A fitted model's guesses for materials that may not exist (not simulated directly).

- Ca$_6$Bi$_2$AsP (P2$_1$/c), Te$_{\mathrm{As}}$ center: ML-HSE06 hybrid DFT (remark: further charges may be stable) (0/+1) defect level above the top of the valence band 1.43 eV
- ScBO$_3$ (scandium borate) (P2$_1$/c): ML-r2SCAN meta-GGA elastic shear modulus 83 GPa
- CuC$_2$O$_2$N$_2$H$_{10}$Cl$_2$ (P$\bar{1}$): ML-r2SCAN+rVV10 ΔH$_f$ -0.55 eV per atom
- YbPd$_3$B (Pm$\bar{3}$m), (111) face: ML-r2SCAN meta-GGA surface energy 1.33 J m⁻²
- Ba$_2$NbSn$_2$Ge$_8$Ir$_4$ (Cmc2$_1$): ML-r2SCAN meta-GGA plasma frequency 2.52 eV
- La$_3$Cu$_3$Bi$_4$ (I$\bar{4}$3d), C$_{\mathrm{Bi}}$ center: ML-r2SCAN+rVV10 with HSE06 band edges (remark: further charges may be stable) (0/+1) defect level above the top of the valence band 0.12 eV
- Y$_2$Zn$_2$Se$_5$ (Pm): ML-r2SCAN+rVV10 incompressibility 52 GPa
- glassy B$_{18}$Ni$_{67}$Sb$_{15}$: ML-r2SCAN meta-GGA (remark: a learned potential made the glass; the modulus is about 15% above a fully relaxed glass's) E-modulus 99 GPa